Formula	Method	Remark	Young modulus [GPa]
amorphous silicon aluminum boron oxide (Si0.52Al0.29B0.19O1.76)	ML-r²SCAN+rVV10	a learned potential made the glass	66
a-S-Si-Ge (15 at.% Si and 13 at.% Ge, balance S)	ML-r²SCAN+rVV10	a learned potential made the glass	11
Co-Zr-W amorphous alloy (16 at.% Zr and 8 at.% W, balance Co)	ML-DFT (r2SCAN)	a learned potential made the glass; the modulus is about 15% above a fully relaxed glass's	144
amorphous Zr33Si25Se42	ML-r²SCAN+rVV10	a learned potential made the glass	62
a-Al27.9B16.4O34.6N21.2	ML-r²SCAN+rVV10	a learned potential made the glass	153
amorphous tantalum lutetium aluminum oxide (Ta0.54Lu0.32Al0.14O2.04)	ML-r²SCAN+rVV10	a learned potential made the glass	105
a-S-Si-Ge-Sb (31 at.% Si, 22 at.% Ge and 10 at.% Sb, balance S)	ML-r²SCAN+rVV10	a learned potential made the glass	42
a-Se-Te-Sb-Ge (27 at.% Te, 19 at.% Sb and 5 at.% Ge, balance Se)	ML-r²SCAN+rVV10	a learned potential made the glass	18